Please note that all values here are machine-learned estimates of the indicated method's results, not actual calculations or measurements. Some random noise has been added.

Checked the estimated r2SCAN+rVV10 work of separation (relaxed separated slabs minus the joined interface, per unit area, with the impurity on its preferred side) for a layer of Ru(0001) on a substrate of SrO(110) with P at a coverage of 1/4 ML sandwiched between them (remark: this method failed a lab check: a work of adhesion's change between two substrates) and got 1.9 J m⁻².
For Co(0001)/La2SiO5(100) with H at 5.7 atoms per nm² between film and substrate (remark: this method failed a lab check: a work of adhesion's change between two substrates), the estimated r2SCAN+rVV10 relaxed separation energy per unit area is 0.72 J m⁻².
Based on estimated r2SCAN+rVV10, the work of separation (relaxed, with the impurity staying on whichever surface gives the lower energy) for CoSi(110) covered first with 8.6e14 H atoms per square centimetre and then with Au(001) (remark: this method has passed no lab check, and failed one on pairs that react) is estimated at about 2.0 J m⁻².
Based on estimated HSE06 hybrid DFT, the binding energy (positive if they attract) (between neutral defects) for the (V_P + S_P) complex in zincblende gallium phosphide is estimated at 0.9 eV.
Based on estimated HSE06 hybrid DFT, the total complex binding energy (summed formation energies of the neutral constituents minus that of the neutral cluster) for a complex of one vacancy and two Zn and two N on adjoining lattice sites in diamond-cubic Ge (Fd-3m) is estimated at 4.9 eV.
What does estimated HSE06 hybrid DFT give for the pair binding energy for neutral pair from neutral constituents (energy cost of separating the pair) of In on Si's site next to interstitial B in diamond cubic Si (Fd-3m)? about 1.8 eV.
The pair binding energy (neutral defects, energy released on pairing) that estimated HSE06 hybrid DFT assigns to a Mn–Ta defect pair (Mn_Si–Ta_i) in hafnon (HfSiO4) is 7.3 eV.
Density functional theory with estimated HSE06 hybrid DFT puts the association energy (neutral pair from neutral constituents, energy cost of separating the pair) for a defect pair of an Ag dopant on a Ge site and a vanadium interstitial in zinc blende SiGe (ordered alloy structure) at about 2.1 eV.
For Nb_i–In_Al in wurtzite AlN (P6_3mc, #186), the estimated HSE06 hybrid DFT binding energy for neutral pair from neutral constituents (isolated defects minus complex) is about 1.07 eV.
Here the work of separation (relaxed separated slabs minus the joined interface, per unit area, with the impurity on its preferred side) for Re(0001) on baddeleyite-structured ZrO2(-111) with an amount of C equivalent to 2/3 ML where the two meet (remark: not checked against measurements) is given by estimated r2SCAN meta-GGA as 1.0 J m⁻².
We consider the vacancy-centred S3V cluster in diamond-cubic Ge (Fd-3m) after capturing a single Fe interstitial (remark: all defects neutral), for which the estimated HSE06 hybrid DFT stepwise interstitial binding energy is 2.1 eV.
When a Cl–Au defect pair (Cl_Si–Auᵢ) in elemental silicon-I is treated with estimated HSE06 hybrid DFT, the Eb for neutral defects (energy cost of separating the pair) is 2.9 eV.
Question: For the Cu(111)/Nb-ended NbB2(0001) stack with 4.0e14 P atoms per square centimetre between the layers (remark: this method has passed no lab check, and failed one on pairs that react), what is the relaxed separation energy per unit area in estimated r2SCAN+rVV10? Answer: 2.8 J m⁻².
Evaluating the binding energy (positive if they attract) (between neutral defects) for Zr on Ga's site next to interstitial Nb in β-Ga2O3 (C2/m) with estimated HSE06 hybrid DFT gives about -1.0 eV.
Estimated r2SCAN meta-GGA predicts the bulk-to-interface transfer energy (dopant energy at the best interface site minus that in the semiconductor) for B occupying one Si site at the interface between Au2Ga and Si(110) (remark: an idealized interface) to be -0.50 eV.
For CuGa2 on Si(111) with a single Sb atom replacing Si at the interface (remark: an idealized interface), we find the estimated r2SCAN meta-GGA interface segregation energy (lowest-energy interface site minus semiconductor bulk site) to be -1.2 eV.
Applied to the IrGe/SiGe(110) interface with the In-on-Si substitution (remark: an idealized interface), estimated r2SCAN meta-GGA gives the segregation energy per atom (most stable interface position minus a position inside the semiconductor) as about -0.8 eV.
